Provenance: each value below was estimated by a machine-learned model emulating the named method, and none was calculated or measured. Some random noise has been added.

For the binding energy (positive if they attract) (between neutral defects) of a Mn atom occupying a Si lattice site neighboring an Ag atom occupying a Ge lattice site in zincblende Si0.5Ge0.5 (F-43m, no. 216, ordered arrangement of the alloy atoms), estimated hybrid DFT (HSE06) yields about 0.6 eV.
For an extra titanium atom between lattice sites attached to the P2V cluster in Si (remark: all defects neutral), estimated hybrid DFT (HSE06) gives the binding energy of the added interstitial as 2.84 eV.
Result for the vacancy-centred AlV cluster in silicon after capturing palladium at an interstitial site, estimated hybrid DFT (HSE06) level, trap binding energy (last interstitial only, all species neutral, positive if trapped): 3.2 eV.
The binding energy (positive if they attract) (between neutral defects) that estimated hybrid DFT (HSE06) assigns to Ge-site Ca next to H in an interstitial position in zinc-blende Si0.5Ge0.5 (chemically ordered alloy) is 2.19 eV.
